Predictions of a model fitted to DFT for known or invented materials:

When RaY₂S₄ (space group Pnma, No. 62) is calculated with ML-r²SCAN+rVV10 and r²SCAN, the valence-band Fröhlich constant is 2.30. When BaZnRhF₇ (space group P2₁/c, No. 14) is calculated with ML-r2SCAN meta-GGA, the valence-band Fröhlich constant is 19.2. We ran ML-r2SCAN meta-GGA on CdZnSn2As4 (space group I-4) and found that its valence-band Fröhlich constant is 0.118. We ran ML-r2SCAN meta-GGA on Rb₂HgH₄ (space group I4/mmm, No. 139) and found that its valence-band Fröhlich constant is 3.3. When ZnAl₄As₄Se (space group R3m, No. 160) is calculated with ML-r2SCAN meta-GGA, the valence-band Fröhlich constant is 0.49. We ran ML-r2SCAN meta-GGA on Ca4SbNO (space group I4mm) and found that its valence-band Fröhlich constant is 1.35. When Sr6InGa3P8 (space group Pnnm) is calculated with ML-r²SCAN+rVV10 and r²SCAN, the valence-band Fröhlich constant is 0.88. We ran ML-r2SCAN meta-GGA on Sr₂HfSnN₄ (space group P2/m, No. 10) and found that its valence-band Fröhlich constant is 1.47. When Sc3NaSnTe7 (space group P63) is calculated with ML-r²SCAN+rVV10 and r²SCAN, the valence-band Fröhlich constant is 0.82. We ran ML-r2SCAN meta-GGA on FrRbCa₂H₃F₃ (space group P6₃mc, No. 186) and found that its valence-band Fröhlich constant is 7.5. When YLiSc₄S₈ (space group R3m, No. 160) is calculated with ML-r2SCAN meta-GGA, the valence-band Fröhlich constant is 2.12. We ran ML-r²SCAN+rVV10 and r²SCAN on MgCd₄Se₅ (space group I-4, No. 82) and found that its valence-band Fröhlich constant is 1.17. When Sr2CoNbO6 (space group Fm-3m) is calculated with ML-r²SCAN+U, the valence-band Fröhlich constant is 4.0. When GaGeAsS (space group P3m1, No. 156) is calculated with ML-r²SCAN+rVV10 and r²SCAN, the valence-band Fröhlich constant is 0.288. When Ta₃Ag₄AsS₉O₃ (space group C2/m, No. 12) is calculated with ML-r2SCAN meta-GGA, the valence-band Fröhlich constant is 1.66. When Gd₃AmW₂S₁₂ (space group P1, No. 1) is calculated with ML-r2SCAN meta-GGA, the valence-band Fröhlich constant is 2.02. We ran ML-r2SCAN meta-GGA on GaSbO₄ (space group Pbcn, No. 60) and found that its valence-band Fröhlich constant is 4.0. When Ca₂Si₅N₈ (space group Pmn2₁, No. 31) is calculated with ML-r2SCAN meta-GGA, the valence-band Fröhlich constant is 4.3. When LiMgAlSe₃ (space group P2₁, No. 4) is calculated with ML-r²SCAN+rVV10 and r²SCAN, the valence-band Fröhlich constant is 1.82. When Ta₂Fe₃As₂ (space group R3m, No. 160) is calculated with ML-r2SCAN meta-GGA, the valence-band Fröhlich constant is 0.48. We ran ML-r2SCAN meta-GGA on Sb₃AsS₆ (space group Pmn2₁, No. 31) and found that its valence-band Fröhlich constant is 2.04. When ScAl₂GaO₆ (space group Pnma, No. 62) is calculated with ML-r2SCAN meta-GGA, the valence-band Fröhlich constant is 4.7. When Sr₂Si₅N₈ (space group Pmn2₁, No. 31) is calculated with ML-r2SCAN meta-GGA, the valence-band Fröhlich constant is 4.2. We ran ML-r2SCAN meta-GGA on Bi₃Ga₅S₁₂ (space group C2/m, No. 12) and found that its valence-band Fröhlich constant is 2.83. When CaZnGe₃SeS₇ (space group P-1, No. 2) is calculated with ML-r2SCAN meta-GGA, the valence-band Fröhlich constant is 2.42. When InSnAsSe (space group Pbcm) is calculated with ML-r²SCAN+rVV10 and r²SCAN, the valence-band Fröhlich constant is 0.37. We ran ML-r2SCAN meta-GGA on Rb₇TaO₆ (space group R3, No. 146) and found that its valence-band Fröhlich constant is 14.2. When CsMg₂SnP₃ (space group P1, No. 1) is calculated with ML-r2SCAN meta-GGA, the valence-band Fröhlich constant is 1.55. When RbLuS2 (space group P63/mmc) is calculated with ML-r²SCAN+rVV10 and r²SCAN, the valence-band Fröhlich constant is 2.44. We ran ML-r2SCAN meta-GGA on LaBO₂Se (space group Cmc2₁, No. 36) and found that its valence-band Fröhlich constant is 3.4. When Zn₃As₂S₈ (space group P-4n2, No. 118) is calculated with ML-r2SCAN meta-GGA, the valence-band Fröhlich constant is 1.47. When KLa(CO3)2 (space group Pmc21) is calculated with ML-r2SCAN meta-GGA, the valence-band Fröhlich constant is 8.8.